# Surrogate-model predictions for possibly hypothetical materials

[ML-r2SCAN] Cu₂CdMnS₄ (Pmn2₁): phonon free energy at 200 K = 12 meV atom⁻¹
[ML-r2SCAN] La3BiO3 (C2/m): phonon cut-off frequency ν_max = 506 cm^-1
[ML-r2SCAN] BaRh6B12 (R-3m): ε2^inter(0.75 eV) = 27
[ML-r2SCAN+rVV10] Pm-3m Ba3SnO(100) on I4/m Nb5Te4(110): Φ(Ba₃SnO) − Φ(Nb₅Te₄) = -1.1 eV